Task: estimate the ML-r2SCAN+rVV10 with HSE06 band edges result for a Ti(0001)/WO3(010) stack.
Answer: Φ_Bn -0.03 eV

Q: What does ML-r2SCAN+rVV10 with HSE06 band edges give for an Ag(111)/LiCl(110) stack?
A: The Φ_Bn is 3.94 eV.

Q: What does ML-r2SCAN+rVV10 with HSE06 band edges give for a V(110)/Hf-terminated SrHfO3(101) stack?
A: The Φ_Bn is 1.75 eV.

Q: What does ML-r2SCAN+rVV10 with HSE06 band edges give for a V(110)/diamond-type C(001) stack?
A: The Φ_Bn is 4.07 eV.

Q: What does ML-r2SCAN+rVV10 with HSE06 band edges give for a Ca(111)/MgF2(110) stack?
A: The Φ_Bn is 1.58 eV.

Q: What does ML-r2SCAN+rVV10 with HSE06 band edges give for a Cd(0001)/AlN(10−10) stack?
A: The Φ_Bn is 2.79 eV.

Task: estimate the ML-r2SCAN+rVV10 with HSE06 band edges result for a W(110)/rutile-type GeO2(100) stack.
Answer: Φ_Bn 0.27 eV

Task: estimate the ML-r2SCAN+rVV10 with HSE06 band edges result for a TiAl(101)/MgCO3(10−14) stack.
Answer: Φ_Bn 2.15 eV

Task: estimate the ML-r2SCAN+rVV10 with HSE06 band edges result for a Mo(110)/WO3(010) stack.
Answer: Φ_Bn -0.13 eV

Q: What does ML-r2SCAN+rVV10 with HSE06 band edges give for an Y(0001)/LaScO3(100) stack?
A: The Φ_Bn is 1.21 eV.

Task: estimate the ML-r2SCAN+rVV10 with HSE06 band edges result for a Pt(111)/anatase-type TiO2(001) stack.
Answer: Φ_Bn 0.76 eV

Q: What does ML-r2SCAN+rVV10 with HSE06 band edges give for a Ni(111)/KMgF3(110) stack?
A: The Φ_Bn is 3.48 eV.

Task: estimate the ML-r2SCAN+rVV10 with HSE06 band edges result for a Rh(111)/LiGaO2(010) stack.
Answer: Φ_Bn 1.89 eV

Q: What does ML-r2SCAN+rVV10 with HSE06 band edges give for a Ni(001)/LiCl(001) stack?
A: The Φ_Bn is 3.56 eV.

Q: What does ML-r2SCAN+rVV10 with HSE06 band edges give for a Cd(0001)/Al2SiO5(101) stack?
A: The Φ_Bn is 2.43 eV.

Q: What does ML-r2SCAN+rVV10 with HSE06 band edges give for a Mo(110)/Li2CO3(001) stack?
A: The Φ_Bn is 3.33 eV.

Q: What does ML-r2SCAN+rVV10 with HSE06 band edges give for a Pb(001)/Zr-terminated CaZrO3(010) stack?
A: The Φ_Bn is 2.17 eV.

Task: estimate the ML-r2SCAN+rVV10 with HSE06 band edges result for a Pt(001)/LaGaO3(120) stack.
Answer: Φ_Bn 3.07 eV

Q: What does ML-r2SCAN+rVV10 with HSE06 band edges give for Re(0001) on ScPO4(100) (zircon structure)?
A: The Φ_Bn is 2.19 eV.

Task: estimate the ML-r2SCAN+rVV10 with HSE06 band edges result for an Ir(001)/NaCl(110) stack.
Answer: Φ_Bn 2.85 eV

Task: estimate the ML-r2SCAN+rVV10 with HSE06 band edges result for an Y(0001)/Ta2O5(111) stack.
Answer: Φ_Bn 0.54 eV

Q: What does ML-r2SCAN+rVV10 with HSE06 band edges give for a Cu(111)/β-silicon nitride-type Si3N4(10−10) stack?
A: The Φ_Bn is 3.70 eV.

Task: estimate the ML-r2SCAN+rVV10 with HSE06 band edges result for a Ga(010)/β-silicon nitride-type Si3N4(10−10) stack.
Answer: Φ_Bn 3.30 eV

Q: What does ML-r2SCAN+rVV10 with HSE06 band edges give for a Pb(001)/BeAl2O4(100) stack?
A: The Φ_Bn is 4.98 eV.